Surrogate-model predictions

LiO(11-20) with a Po(100) overlayer was studied in ML-predicted r²SCAN+rVV10 (remark: this method failed a lab check: work of separation), where its work of separation W_sep equals 0.67 J/m^2. a film of Mo(110) on TaN-terminated tungsten carbide-structured TaN(10−11) was studied in ML-predicted r²SCAN+rVV10 (remark: this method has passed no lab check, and failed one on pairs that react), where its work of separation W_sep equals 4.37 J/m^2. Within ML-predicted r²SCAN+rVV10, a film of V(110) on Mo-terminated Mo3Si(110) (remark: this method has passed no lab check, and failed one on pairs that react) is found to have a work of separation W_sep of 5.35 J/m^2. Within ML-predicted r²SCAN+rVV10, Pm-3m SrMg(110) on Pm-3m HoTl(110) is found to have a work of separation W_sep of 1.46 J/m^2. TaP(001) with a NiSi(001) overlayer was studied in ML-predicted r²SCAN+rVV10, where its work of separation W_sep equals 4.47 J/m^2. Within ML-predicted r²SCAN+rVV10, BaPdS2(010) with a K(111) overlayer (remark: this method failed a lab check: work of separation) is found to have a work of separation W_sep of 0.7 J/m^2. Fm-3m TiN(100) on Pnma SrCaGe(100) was studied in ML-predicted r²SCAN+rVV10 (remark: this method failed a lab check: work of separation), where its work of separation W_sep equals 0.65 J/m^2. Within ML-predicted r²SCAN+rVV10, a film of NiAl(110) on ScB2(10−11) (remark: this method has passed no lab check, and failed one on pairs that react) is found to have a work of separation W_sep of 3.06 J/m^2. Within ML-predicted r²SCAN+rVV10, Sb2Te3(0001) with a LaZn(110) overlayer (remark: this method failed a lab check: work of separation) is found to have a work of separation W_sep of 1.7 J/m^2. Within ML-predicted r²SCAN+rVV10, P63/mmc Pt2B(0001) on I4/m Zr5Te4(110) is found to have a work of separation W_sep of 2.19 J/m^2. Within ML-predicted r²SCAN+rVV10, C2/m TiO(001) on I4/m Zr5Te4(110) is found to have a work of separation W_sep of 1.5 J/m^2. Within ML-predicted r²SCAN+rVV10, Mg2Si(111) with a PtSn(10-11) overlayer (remark: this method failed a lab check: work of separation) is found to have a work of separation W_sep of 2.37 J/m^2. Within ML-predicted r²SCAN+rVV10, BaSnO3(110) with a SrGd2O4(001) overlayer is found to have a work of separation W_sep of 1.83 J/m^2. Within ML-predicted r²SCAN+rVV10, TaB(001) with a LaSe(100) overlayer is found to have a work of separation W_sep of 2.6 J/m^2. YB4(001) with a Mo5Ge3(110) overlayer was studied in ML-predicted r²SCAN+rVV10, where its work of separation W_sep equals 3.45 J/m^2. Within ML-predicted r²SCAN+rVV10, YGe(001) with a SrMg(100) overlayer is found to have a work of separation W_sep of 1.56 J/m^2.